Surrogate-model predictions

polar orthorhombic hafnia (space group Pca21, No. 29), Ti_{Hf}–W_{Hf} complex | surrogate HSE06 hybrid DFT | binding energy (positive if they attract) (Ti_Hf(0) + W_Hf(0) → Ti_Hf–W_Hf(0)): 0.13 eV